Ta(110) bonded to HfSiO4(101) (zircon type) / ML-r2SCAN+rVV10 / equilibrium interfacial distance d0: 2.14 Å
TiN(001) bonded to LaScO3(001) (orthorhombic perovskite type) / ML-r2SCAN+rVV10 / equilibrium interfacial distance d0: 2.03 Å
RuAl(110) bonded to Ta-ended TaN(10−12) (tungsten carbide structure) / ML-r2SCAN+rVV10 / equilibrium interfacial distance d0: 2.02 Å
Ca(111) bonded to ThO2(111) (fluorite type) / ML-r2SCAN+rVV10 / equilibrium interfacial distance d0: 2.27 Å
CoAl(110) on SnO2-ended BaSnO3(001) (cubic perovskite structure) / ML-r2SCAN+rVV10 / equilibrium interfacial distance d0: 1.72 Å
Au(001) bonded to Ti2N(101) (anti-rutile type) / ML-r2SCAN+rVV10 / equilibrium interfacial distance d0: 1.81 Å
Al(111) bonded to Ca-ended CaSnO3(010) (orthorhombic perovskite type) / ML-r2SCAN+rVV10 / equilibrium interfacial distance d0: 2.42 Å
CuPd(110) bonded to Sc2Si2O7(111) (thortveitite type) / ML-r2SCAN+rVV10 / equilibrium interfacial distance d0: 1.97 Å
Y(0001) bonded to PtCoO2(11−20) (delafossite type) / ML-r2SCAN+rVV10 / equilibrium interfacial distance d0: 1.36 Å
Pt(001) bonded to Y2SiO5(−111) (X2 oxyorthosilicate type) / ML-r2SCAN+rVV10 / equilibrium interfacial distance d0: 1.93 Å
Ni(111) on MoB(112) (α-MoB structure) / ML-r2SCAN+rVV10 / equilibrium interfacial distance d0: 1.58 Å
Bi(0001) bonded to CaCO3(10−14) (calcite type) / ML-r2SCAN+rVV10 / equilibrium interfacial distance d0: 2.82 Å
In(101) bonded to TaN-ended Ta2N(−12−11) (ε-Fe2N type) / ML-r2SCAN+rVV10 / equilibrium interfacial distance d0: 2.31 Å
K(110) on LiNbO3(11−20) (lithium niobate structure) / ML-r2SCAN+rVV10 / equilibrium interfacial distance d0: 1.58 Å
Cr(110) bonded to Sb2O3(100) (valentinite type) / ML-r2SCAN+rVV10 / equilibrium interfacial distance d0: 1.96 Å
Bi(0001) bonded to Ta-ended Ta2B(001) (CuAl2 type) / ML-r2SCAN+rVV10 / equilibrium interfacial distance d0: 2.40 Å
Cu(111) on TiSi(110) (FeB structure) / ML-r2SCAN+rVV10 / equilibrium interfacial distance d0: 1.63 Å
In(101) on CaSnO3(001) (orthorhombic perovskite structure) / ML-r2SCAN+rVV10 / equilibrium interfacial distance d0: 1.97 Å
Ca(001) bonded to YF3(111) (β-YF3 type) / ML-r2SCAN+rVV10 / equilibrium interfacial distance d0: 1.50 Å
W(110) on Ca-ended CaSnO3(010) (orthorhombic perovskite structure) / ML-r2SCAN+rVV10 / equilibrium interfacial distance d0: 2.32 Å
TiN(001) bonded to ZrC(110) (rock salt type) / ML-r2SCAN+rVV10 / equilibrium interfacial distance d0: 2.13 Å
CuZn(110) bonded to LaInO3(001) (orthorhombic perovskite type) / ML-r2SCAN+rVV10 / equilibrium interfacial distance d0: 1.91 Å
Rh(001) bonded to ZrN(110) (rock salt type) / ML-r2SCAN+rVV10 / equilibrium interfacial distance d0: 2.04 Å
W(110) bonded to YB-ended YB2(11−21) (aluminium diboride type) / ML-r2SCAN+rVV10 / equilibrium interfacial distance d0: 1.70 Å